Estimated by a model fitted to DFT

Within ML-predicted HSE06 hybrid DFT, Li on Hf's site next to interstitial Li in monoclinic HfO2 in P21/c is found to have a binding energy (positive if they attract) (Li_Hf(0) + Li_i(+1) → Li_Hf–Li_i(+1)) of 0.87 eV.